The numbers that follow are not calculations or measurements: all are machine-learned estimates of what the specified method would give. Some random noise has been added.

Method: ML-predicted hybrid DFT (HSE06); property: E_bind (energy cost of separating the pair) for neutral defects; structure: a defect pair of a Si vacancy and Se substituting for Si in zinc-blende SiGe (alloy in an ordered configuration); value: 2.40 eV.
The ML-predicted hybrid DFT (HSE06) functional places the pair binding energy for neutral defects (positive = bound) for Li on Si's site next to W on Si's site in diamond cubic Si (Fd-3m) at 2.0 eV.
The ML-predicted hybrid DFT (HSE06) prediction for the association energy (neutral defects, positive means attraction) of the (Ga_{Ge} + Au_{Si}) complex in zinc-blende SiGe (ordered mixed crystal) is about 0.24 eV.
Entry for a defect pair of hafnium on a lattice site and a carbon interstitial defect (Hf_Ge–C_i) in diamond-cubic germanium: ML-predicted hybrid DFT (HSE06) complex binding energy (positive if bound) for neutral defects = 1.94 eV.
Our ML-predicted hybrid DFT (HSE06) estimate of the incremental interstitial binding energy for the complex formed when an interstitial tungsten atom joins a dopant-vacancy complex of composition CV in diamond cubic silicon (remark: all defects neutral) is 4.01 eV.
The ML-predicted hybrid DFT (HSE06) number for the binding energy (positive if they attract) (between neutral defects) of the antimony-boron pair (Sb<sub>Si</sub>–B<sub>i</sub>) in zinc blende Si<sub>0.5</sub>Ge<sub>0.5</sub> (F-43m, ordered arrangement of the alloy atoms) is 0.8 eV.
Applied to the complex formed by a single vacancy and a substitutional vanadium dopant in diamond-cubic germanium (Fd-3m, cubic), ML-predicted hybrid DFT (HSE06) gives the binding energy Eb (neutral pair from neutral constituents, energy released on pairing) as about 2.1 eV.
What does ML-predicted hybrid DFT (HSE06) give for the binding energy (positive if they attract) (between neutral defects) of a Sc–Co defect pair (Sc_i–Co_Si) in zinc blende Si0.5Ge0.5 (long-range-ordered alloy)? about 2.2 eV.
The ML-predicted hybrid DFT (HSE06) result for the stepwise interstitial binding energy of a vacancy with one Zn on neighbouring lattice sites in α-germanium with the sulfur interstitial attached (remark: all defects neutral) is about 4.1 eV.
For the defect in diamond-cubic Ge (Fd-3m) made by adding an extra platinum atom between lattice sites to a vacancy with one In on neighbouring lattice sites (remark: all defects neutral), we find the ML-predicted hybrid DFT (HSE06) binding energy of the added interstitial to be 3.3 eV.
Modelling an iron substitutional adjacent to an interstitial silver atom (Fe_Ge–Ag_i) in diamond-cubic Ge with ML-predicted hybrid DFT (HSE06), one finds that the complex binding energy for neutral defects (positive = bound) is 1.7 eV.
Property: Eb (neutral defects, positive means attraction); system: a complex of a substitutional As dopant and a Na interstitial defect in α-germanium; ML-predicted hybrid DFT (HSE06) value: about 0.6 eV.
For a monovacancy with one Bi and three P substituted in its first shell in silicon (Si) (remark: all defects neutral), we find the ML-predicted hybrid DFT (HSE06) total binding energy to be about 7.1 eV.
In this work, the interstitial binding energy (relative to the existing neutral cluster and a distant neutral interstitial, positive if bound) for the defect in Si made by adding silver at an interstitial site to the vacancy-centred SnV cluster at the ML-predicted hybrid DFT (HSE06) level is 3.49 eV.
For the Au-Au pair (Au_Ge–Au_Ge) in zinc-blende Si₀.₅Ge₀.₅ (No. 216, ordered alloy), the ML-predicted hybrid DFT (HSE06) binding energy (positive if they attract) (between neutral defects) is 0.7 eV.
ML-predicted hybrid DFT (HSE06) | the Y–Ta complex (YSi–TaGe) in zinc-blende Si<sub>0.5</sub>Ge<sub>0.5</sub> (an ordered alloy) | binding energy (positive if they attract) (between neutral defects) | 3.26 eV
This section concerns an yttrium–nickel defect pair ($\mathrm{Y_{Ge}}$–$\mathrm{Ni_{i}}$) in diamond-cubic Ge (Fd-3m), whose binding energy of the complex (neutral defects, isolated defects minus complex) in ML-predicted hybrid DFT (HSE06) is 2.02 eV.
